Approximate values from a learned model for possibly hypothetical materials.

crystal & method & unrelaxed work of separation W_sep [J m⁻²] \\
\hline
Sn (101) contact to 1L-SnS2 & ML-r2SCAN+rVV10 & 0.53 \\
As (01-12) contact to 1L-Sb2Te3 & ML-r2SCAN+rVV10 & 0.35 \\
monolayer ZrSe3 on NiSi2(110) & ML-r2SCAN+rVV10 & 0.72 \\
Cu (110) contact to 1L-ZrSe2 & ML-r2SCAN+rVV10 & 1.13 \\
Sb (01-12) contact to 1L-MoS2 & ML-r2SCAN+rVV10 & 0.36 \\
monolayer TiS3 on Pt(111) & ML-r2SCAN+rVV10 & 1.56 \\
NiTe2 contact to 1L-Bi2Se3 & ML-r2SCAN+rVV10 & 0.29 \\
monolayer MoSi2N4 on ZrN(100) & ML-r2SCAN+rVV10 & 0.74 \\
Pt (111) contact to 1L-WSe2 & ML-r2SCAN+rVV10 & 0.94 \\
NiSi2 (111) contact to 1L-MoSi2N4 & ML-r2SCAN+rVV10 & 0.31 \\
AuIn2 (111) contact to 1L-PbI2 & ML-r2SCAN+rVV10 & 0.25 \\
monolayer phosphorene on As(0001) & ML-r2SCAN+rVV10 & 0.31 \\
monolayer ZrNCl on CoSi2(110) & ML-r2SCAN+rVV10 & 0.26 \\
1T-TaS2 contact to 1L-GeS & ML-r2SCAN+rVV10 & 0.33 \\
monolayer BiOCl on Re(0001) & ML-r2SCAN+rVV10 & 0.53 \\
AuAl2 (111) contact to 1L-MoTe2 & ML-r2SCAN+rVV10 & 0.63 \\